* junction between β-(Al0.75Ga0.25)2O3 and β-(In0.125Ga0.875)2O3 on β-Al0.25Ga1.75O3(010): an ML model of a dielectric-dependent hybrid+SOC (remark: this method failed a lab check) electron barrier from the first layer into the second -1.74 eV
* a-Al0.8Ta0.2O1.46N0.16 on a 4H-SiC substrate: ML-r²SCAN with hybrid band edges (remark: a learned potential made the glass; this method failed a lab check) electron barrier 0.73 eV
* Ca2CdZnO4 (I-42m), (101) surface: ML-DFT (r2SCAN) surface energy 0.91 J/m²
* ScGeS (P4/nmm, tetragonal), (1 0 1)-oriented surface: ML-DFT (r2SCAN) work function 4.88 eV
* SrCaTa4O12 (Amm2, orthorhombic): ML-hybrid DFT (HSE06) predicted band gap 3.80 eV
* trigonal BeF2(10-10) on top of trigonal BaMg2P2(10-11): ML-r²SCAN+rVV10 (remark: this method failed a lab check) work of separation 0.96 J/m²
* Pmc21 AlGaN2(010) [wurtzite (10-10)] on P63mc CdS(11-20): ML-r²SCAN+rVV10 with HSE06 band edges valence offset (film less substrate) -0.49 eV
* LuCd2Ge2Te6 (P21/c, monoclinic): ML-r²SCAN+rVV10 bulk modulus 27.5 GPa
* cubic Ge(110) covered by hexagonal Ta2AlC(0001), lattice match 2: ML-r²SCAN+rVV10 with HSE06 band edges (remark: this method failed a lab check) electron barrier 0.49 eV
* cubic BN(110) on a tetragonal SnO2(110) substrate: ML-r²SCAN+rVV10 with HSE06 band edges valence offset (film less substrate) 1.37 eV
* Ag2CdSiSe2S2 (Pmn21), (120) surface: ML-DFT (r2SCAN) ionization energy 5.58 eV
* Cs3Au3Bi2 (Ibam, orthorhombic), temperature: 300: ML-r²SCAN+rVV10 mean lattice thermal conductivity with one isotope of each element at 300 K by the Boltzmann equation in r2SCAN 0.261 W/(m K)